formula	symmetry	case	method	result
face-centered cubic elemental rhodium	-	dilute P dopant	ML-r²SCAN	solution enthalpy referenced to the pure solute element -0.63 eV
NaSrAsO<sub>4</sub>	P1	-	ML-r²SCAN	predicted bandgap energy 4.61 eV
SrSc2Te4	Pnma	-	ML-r²SCAN	bulk modulus 45.7 GPa
Li<sub>3</sub>Mg(BO<sub>3</sub>)(AsO<sub>4</sub>)	P-1	-	ML-HSE	enthalpy of formation -2.09 eV per atom
Al3Cu6SiPt2	P4/nbm	-	ML-HSE	predicted bandgap energy 0.00 eV
Ba<sub>3</sub>Nb<sub>6</sub>Pt<sub>2</sub>O<sub>10</sub>	Fddd	-	ML-r²SCAN	enthalpy of formation -2.49 eV per atom
LuAlSe<sub>3</sub>	R3m	-	ML-HSE06+D3	enthalpy of formation -1.49 eV per atom
Ba2MnO4	I4/mmm	-	ML-r²SCAN+U and PBEsol+U	ε(0) 28.5
ML WSi<sub>2</sub>N<sub>4</sub> in contact with Hf(0001)	-	-	ML-r²SCAN+rVV10	work per unit area to rigidly separate the interface 0.31 J m-2
ZnBeTe<sub>2</sub>	Cmmm	-	ML-HSE	predicted bandgap energy 2.33 eV
ScNbC2	R-3m	(10-14) surface	an ML model of the study of adsorption in HSE06+D4 (starting from r²SCAN's structures)	energy of adsorption of OH from the D4-corrected HSE06 hybrid functional -0.39 eV
Ti<sub>4</sub>V<sub>8</sub>Ga<sub>7</sub>Co<sub>5</sub>Ni<sub>12</sub>(116)	I-4m2	-	ML-RPBE	RPBE ΔE<sub>ads</sub>(*H) -0.77 eV